# Values estimated by a neural network for possibly hypothetical materials (not calculations)

amorphous Si$_{0.74}$Nb$_{0.26}$O$_{x}$N$_{y}$ (N/(N+O) = 0.1) by ML-r²SCAN+rVV10 (remark: a learned potential made the glass) => ρ 2.90 g/cm³
amorphous Ge$_{0.49}$Si$_{0.2}$Ga$_{0.2}$Nb$_{0.11}$O$_{1.955}$ by ML-r²SCAN+rVV10 (remark: a learned potential made the glass) => ρ 3.60 g/cm³
amorphous Zr33Al28Mg26Si13 oxide by ML-r²SCAN+rVV10 (remark: a learned potential made the glass) => ρ 3.91 g/cm³
amorphous Ca61Si23Pb16 oxide by ML-r²SCAN+rVV10 (remark: a learned potential made the glass) => ρ 4.09 g/cm³